ML estimates for materials that may not exist

Calculations on the (10-16) surface of BAs [P63mc] with ML-r2SCAN+rVV10 yield a surface energy of 1.83 J/m2.
With ML-r²SCAN, we obtain for Ca3AlN3 [P21/c, No. 14] (at a temperature of 300 K) an isotopically pure lattice thermal conductivity of 3.4 W/(m K).
Calculations on the v_Co defect in Hf2CoCuAs2 [Pm, No. 6] with ML-HSE06 (remark: further charges may be stable) yield a transition level above valence band (+1/0) of 0.57 eV.
Calculations on KNa2BN2 [I4/mmm, No. 139] with ML-HSE06 yield an electronic permittivity of 2.94.